Estimated by a model fitted to DFT

formula & functional & remark & work of separation W_sep [J/m^2] \\
\hline
Ti8C5 (0001)/titanium monoboride (101) interface & ML-r²SCAN+rVV10 & - & 4.54 \\
gold (111)/zinc telluride (100) interface & ML-r²SCAN+rVV10 & this method failed a lab check: work of separation & 0.98 \\
nickel (100)/bismuth (0001) interface & ML-r²SCAN+rVV10 & - & 1.72 \\
Zr3O (0001)/manganese aluminum (001) interface & ML-r²SCAN+rVV10 & - & 3.92 \\
gold (001) on Ti-terminated titanium tin carbide (0001) (211 MAX structure) & ML-r²SCAN+rVV10 & this method has passed no lab check, and failed one on pairs that react & 4.34 \\
lead(II) oxide (100)/strontium pyroborate (101) interface & ML-r²SCAN+rVV10 & - & 0.53 \\
palladium diselenide (001)/magnesium silicon arsenide (001) interface & ML-r²SCAN+rVV10 & - & 0.58 \\
Pd5B2 (100)/LaPt2 (111) interface & ML-r²SCAN+rVV10 & - & 3.45 \\